Fe16 Mn1 Ni3 (space group R-3m, No. 166) was studied in ML-GGA-PBEsol, where its intrinsic resistivity at 300 K equals 13.6 μΩ cm. Hf2 Sb1 (space group I4/mmm, No. 139) was studied in ML-r2SCAN meta-GGA, where its intrinsic resistivity at 300 K equals 37.0 μΩ cm. Within ML-PBEsol+SOC, Hg1 Sn4 (space group Ccce, No. 68) is found to have an intrinsic resistivity at 300 K of 31.6 μΩ cm. Within ML-r2SCAN meta-GGA, Co1 Mo1 P2 (space group I4_1, No. 80) is found to have an intrinsic resistivity at 300 K of 61 μΩ cm. C2 Hf1 Pa1 (space group Pnma, No. 62) was studied in ML-r2SCAN meta-GGA, where its intrinsic resistivity at 300 K equals 56 μΩ cm. Within ML-r2SCAN meta-GGA, As4 La1 Rh6 (space group P-6m2, No. 187) is found to have an intrinsic resistivity at 300 K of 65 μΩ cm. Al9 Hf4 Sn3 Ta8 (space group Immm, No. 71) was studied in ML-GGA-PBEsol, where its intrinsic resistivity at 300 K equals 81 μΩ cm. Within ML-r2SCAN meta-GGA, Al2 Ba2 Dy2 In3 Ni9 (space group C2, No. 5) is found to have an intrinsic resistivity at 300 K of 40.4 μΩ cm.